{"compound": "UPdAs2", "space_group": "P4/nmm", "system": "U and Pd on each other's sites, charge: 0", "method": "ML-DFT-r2SCAN", "formation energy of a close antisite pair [eV]": 2.63}
{"compound": "Ta2NbBeB5", "space_group": "Amm2", "method": "ML-DFT-r2SCAN", "bulk resistivity at room temperature [μΩ-cm]": 10.5}
{"compound": "Fe3Ru3Al2", "space_group": "Pmm2", "system": "(102) surface", "method": "an ML model of the study of adsorption in HSE06+D4 (starting from r2SCAN's structures)", "ΔE_ads of S (HSE06-D4) [eV]": -2.67}
{"compound": "Ag3SbSe2Ge2", "space_group": "C2", "system": "(001) surface, from the bulk band edges", "method": "ML-r2SCAN+rVV10", "E_vac − E_VBM [eV]": 4.89}